ML-r²SCAN+rVV10 with HSE06 band edges gives InP(110) deposited on TmN(100) (remark: 4f levels left out) a valence offset (film less substrate) of -0.15 eV.

ML-HSE06 predicts that Si at the Ga position (SiGa) in Ba2MgGa2P4 [#12] (remark: further charges may be stable) has a transition level above valence band (+1/0) of 0.90 eV.

ML-HSE06 gives LaCdO [#123] an estimated band gap of 0.00 eV.

ML-r²SCAN predicts that a (01-12)-oriented HfBe4C3 surface [#166] has a work function of 3.74 eV.

ML-r²SCAN predicts that one selenium and one yttrium atom with their lattice sites swapped in Y6Se [#15] (charge: 0) has an energy to exchange two nearby atoms of 2.89 eV.

ML-r²SCAN+rVV10 predicts that a (010)-oriented Ge4Sb2Te3S9 surface [#2] (from the bulk band edges) has an ionization potential of 5.73 eV.

ML-PBEsol predicts that a (010)-oriented Sc8O11 surface [#9] has a surface energy of 1.30 J/m2.

ML-r²SCAN predicts that a-Y–Al–Si–Sr–O (15.2 at.% Y, 9.8 at.% Al, 9.4 at.% Si, 4.7 at.% Sr and 60.9 at.% O) (remark: a learned potential made the glass) has a static dielectric constant of 11.6.

ML-r²SCAN predicts that a neutral missing O atom (VO) in Fr3CsRe4O16 [#88] (O-rich) has a formation energy of 3.89 eV.

ML-r²SCAN predicts that Cs3KMo2O8 [#164] has a formation energy of -2.28 eV/atom.

ML-r²SCAN+U predicts that Sr4FeNbO8 [Cmmm] has a formation energy of -3.00 eV/atom.

ML-r²SCAN+rVV10 with HSE06 band edges predicts that a Cs interstitial (Cs_{i}) in CsLi2BS3 [#62] (in the growth that favours it most) (remark: further charges may be stable) has a formation energy with Fermi level in mid gap of 2.03 eV.

ML-r²SCAN with hybrid band edges predicts that amorphous P0.5Si0.5O1.07N0.46 on InP (remark: a learned potential made the glass; this method failed a lab check) has an electron barrier of 4.29 eV.

ML-r²SCAN with HSE06 band edges gives Mn at the Ga position (MnGa) in wurtz-stannite AgCd2GaS4 (remark: further charges may be stable) a transition level above valence band (0/-1) of 1.05 eV.

ML-r²SCAN+rVV10 gives Nb2OTe4Cl10 [P-1] an estimated band gap of 0.95 eV.

ML-r²SCAN predicts that Be3Al2Ge3 [P-1] has a shear modulus of 44.9 GPa.

ML-r²SCAN+rVV10 predicts that CsTlGe [C2/m] has an estimated band gap of 0.00 eV.

ML-r²SCAN predicts that the (20-23) surface of CaAsBi [P63mc] has a surface energy of 0.50 J/m2.

ML-r²SCAN+rVV10 gives a-Ga33.7Ti3.5Nb1.5O61.3 (remark: a learned potential made the glass) a Young's modulus of 113 GPa.

ML-r²SCAN gives the dilute limit of Zn doping in bcc Ca a heat of solution from its element of 0.24 eV.

ML-r²SCAN predicts that ZnSiAs2 [#122] has a shear modulus of 48.3 GPa.

ML-r²SCAN gives amorphous Si76P10B10Al4 oxide (remark: a learned potential made the glass) a static dielectric constant of 3.86.

ML-r²SCAN+rVV10 gives Mg3CdTe4 [#147] an estimated band gap of 2.29 eV.

ML-r²SCAN+rVV10 with HSE06 band edges gives a missing Li atom (VLi) in Li2Al2Te3Se [#5] (remark: further charges may be stable) a transition level above valence band (0/-1) of 0.63 eV.